Q: What does ML-r2SCAN give for SiZn3(100) surface [Pmmn, #59]?
A: The γ_surf is 0.67 J/m2.

Task: estimate the ML-r²SCAN+U result for Bi2CoSnO6 [C2/c] (remark: without LO-TO splitting).
Answer: maximum zone-center phonon frequency (no LO-TO splitting) 639 cm⁻¹